Values estimated by a neural network for known or invented materials (not calculations):

crystal & space group & system & method & percent 4-phonon contribution to τ⁻¹ of heat-carrying phonons \\
\hline
Rb2HfPt2S8 & R3m & at 300 K & ML-r2SCAN+rVV10 & 13.4 \\
ZnCo2GaO6 & P1 & at 300 K & ML-r2SCAN+U & 4.65 \\
C9H15F3O3 & P63 & at 300 K & ML-r2SCAN & 22.3 \\
GeC & Pnma & at 300 K & ML-r2SCAN+rVV10 & 2.59 \\